Estimated by a model fitted to DFT

{"compound": "germanium", "system": "substitutional niobium adjacent to substitutional nitrogen", "method": "ML-predicted HSE06", "association energy (positive means attraction) for (N_Ge–Nb_Ge)⁰ formed from N_Ge⁻ + Nb_Ge⁺ [eV]": 1.56}
{"compound": "magnesium oxide", "system": "interstitial hydrogen atom adjacent to an antimony-on-magnesium substitution", "method": "surrogate HSE06", "association energy (positive means attraction) for neutral pair from neutral constituents [eV]": 2.8}
{"compound": "rhombohedral lanthanum aluminate", "space_group": "R3̄c", "system": "niobium-on-aluminum substitution adjacent to a lithium-on-aluminum substitution", "method": "surrogate HSE06", "association energy (positive means attraction) for (Li_Al–Nb_Al)⁻ formed from Li_Al²⁻ + Nb_Al⁺ [eV]": 0.49}
{"compound": "monoclinic hafnium oxide", "space_group": "P2₁/c", "system": "yttrium-on-hafnium substitution adjacent to an indium-on-hafnium substitution", "method": "ML-predicted HSE06", "association energy (positive means attraction) for neutral pair from neutral constituents [eV]": 1.06}
{"compound": "aluminum nitride", "system": "interstitial carbon atom adjacent to a scandium-on-aluminum substitution", "method": "estimated HSE06", "association energy (positive means attraction) for (Sc_Al–Cᵢ)⁻ formed from Sc_Al⁰ + Cᵢ⁻ [eV]": 0.78}
{"compound": "α-quartz silica", "system": "gallium-on-silicon substitution adjacent to a cadmium-on-silicon substitution", "method": "ML-HSE06", "association energy (positive means attraction) for (Cd_Si–Ga_Si)³⁻ formed from Cd_Si²⁻ + Ga_Si⁻ [eV]": -2}
{"compound": "HfSiO4", "space_group": "I41/amd", "system": "B on Hf's site next to Sc on Si's site", "method": "estimated HSE06", "association energy (positive means attraction) for neutral pair from neutral constituents [eV]": 1.89}
{"compound": "bixbyite yttrium oxide", "system": "silicon-on-yttrium substitution adjacent to an indium-on-yttrium substitution", "method": "estimated HSE06", "association energy (positive means attraction) for Fermi energy at the conduction band edge [eV]": 0.07}